# Surrogate-model predictions for real and hypothetical materials (not simulated directly)

According to ML-PBEsol with spin–orbit coupling, BiInSn₄ [#12] has a resistivity at 300 K of 22 μΩ cm.
At the ML-GGA-PBEsol level, Au₃Cd₂Pt₂₇ [#221] shows a resistivity at 300 K of 18 μΩ cm.
According to ML-GGA-PBEsol, Si₅V₆ [#72] has a resistivity at 300 K of 133 μΩ cm.
According to ML-r²SCAN, As₃Co₃Mn₆Pb₃Zn₄ [#164] has a resistivity at 300 K of 72 μΩ cm.
According to ML-GGA-PBEsol, PrVGe3 [P63/mmc] has a resistivity at 300 K of 85 μΩ cm.
At the ML-r²SCAN level, CoInZn₂ [#59] shows a resistivity at 300 K of 35 μΩ cm.
According to ML-GGA-PBEsol, Zn2Pt [I4/mmm] has a resistivity at 300 K of 6 μΩ cm.
At the ML-r²SCAN level, F₇Pt₃ [#229] shows a resistivity at 300 K of 55 μΩ cm.
According to ML-r²SCAN, Nb6Cr6SnGe3 [Cmcm] has a resistivity at 300 K of 91 μΩ cm.
At the ML-r²SCAN level, Al₂C₅Pt₃Ta₁₀ [#2] shows a resistivity at 300 K of 72 μΩ cm.
According to ML-r²SCAN, SiGe2Ir6 [P-3m1] has a resistivity at 300 K of 14 μΩ cm.
At the ML-GGA-PBEsol level, AgIr [P4/mmm] shows a resistivity at 300 K of 8 μΩ cm.
At the ML-GGA-PBEsol level, Hf₆N₁₃W₃Y₂ [#123] shows a resistivity at 300 K of 42 μΩ cm.
At the ML-r²SCAN level, YGa2O4 [I41/a] shows a resistivity at 300 K of 38 μΩ cm.
At the ML-r²SCAN level, AlNa₃Pt₂₆Zr [#166] shows a resistivity at 300 K of 31 μΩ cm.
At the ML-r²SCAN level, Ga₅P₃V₃Zn₅ [#136] shows a resistivity at 300 K of 55 μΩ cm.
At the ML-GGA-PBEsol level, CoFeIr₁₄Sb₁₂Sc₈ [#229] shows a resistivity at 300 K of 85 μΩ cm.
According to ML-r²SCAN, Al₃AuCoNiZr₃ [#174] has a resistivity at 300 K of 49 μΩ cm.
According to ML-GGA-PBEsol, MnPt₃ [#139] has a resistivity at 300 K of 23 μΩ cm.
At the ML-PBEsol with spin–orbit coupling level, Ga₂PbSn₅Sr₂ [#160] shows a resistivity at 300 K of 61 μΩ cm.
At the ML-r²SCAN level, Hf4V2SiP2 [P3] shows a resistivity at 300 K of 75 μΩ cm.
According to ML-GGA-PBEsol, Ta3NbC3O [R-3m] has a resistivity at 300 K of 39 μΩ cm.
At the ML-GGA-PBEsol level, GaIn₃Na₂ [#8] shows a resistivity at 300 K of 37 μΩ cm.
According to ML-r²SCAN, Y2AsTe [P63/mmc] has a resistivity at 300 K of 28 μΩ cm.
At the ML-r²SCAN level, O₁₂TaTm₆ [#148] shows a resistivity at 300 K of 90 μΩ cm.
At the ML-GGA-PBEsol level, BCo₂Zn₂ [#127] shows a resistivity at 300 K of 25 μΩ cm.
At the ML-r²SCAN level, Co₃GaGe₃ [#2] shows a resistivity at 300 K of 35 μΩ cm.
At the ML-r²SCAN level, AgEuGe [#186] shows a resistivity at 300 K of 47 μΩ cm.
According to ML-r²SCAN, ErNi₂Si₂ [#139] has a resistivity at 300 K of 15 μΩ cm.
According to ML-r²SCAN, HP-LaPtSn has a resistivity at 300 K of 44 μΩ cm.
According to ML-r²SCAN, CuNi₁₂VZn₂ [#139] has a resistivity at 300 K of 17 μΩ cm.
According to ML-r²SCAN, Bi₂SrZr [#166] has a resistivity at 300 K of 42 μΩ cm.